ML-DFT-r2SCAN predicts that orthorhombic YCoSe3 (space group Pnma) has a hole Frohlich coupling of 0.5.

ML-DFT-r2SCAN gives CuDy5S8 (space group F-43m) a hole Frohlich coupling of 2.8.

ML-DFT-r2SCAN gives monoclinic CsRbAgBi (space group P21/m) a hole Frohlich coupling of 2.8.

ML-DFT-r2SCAN predicts that monoclinic Nd5P2O10F (space group C2/m) has a hole Frohlich coupling of 7.

ML-DFT-r2SCAN predicts that Ba2H3At (space group P-3m1) has a hole Frohlich coupling of 1.5.

ML-r2SCAN+rVV10 and r2SCAN predicts that tetragonal ordered Sn0.5Ge0.5S2 (space group P-42c) has a hole Frohlich coupling of 1.5.

ML-DFT-r2SCAN predicts that monoclinic MgH4C4O4 (space group C2/c) has a hole Frohlich coupling of 6.

ML-DFT-r2SCAN predicts that monoclinic Ca3AlN3 (space group P21/c) has a hole Frohlich coupling of 4.

ML-DFT-r2SCAN gives trigonal TiZn2SiN4 (space group P-3) a hole Frohlich coupling of 1.4.

ML-r2SCAN+rVV10 and r2SCAN gives monoclinic Mg6Be2Te3O5 (space group Pc) a hole Frohlich coupling of 2.0.

ML-DFT-r2SCAN gives YVO4 (space group C2221) a hole Frohlich coupling of 5.

ML-DFT-r2SCAN gives triclinic KGaSi3O8 (space group P-1) a hole Frohlich coupling of 11.